These calculated values have been blurred a little, so none is exact

| compound | space group | system | method | remark | transition level above valence band (+1/0) [eV] |
|---|---|---|---|---|---|
| Hf1 O2 | Pca21 | scandium-scandium pair (Sc_Hf–Sc_Hf) | approximate HSE | the host may rearrange around Sc_Hf–Sc_Hf(+1) | 0.51 |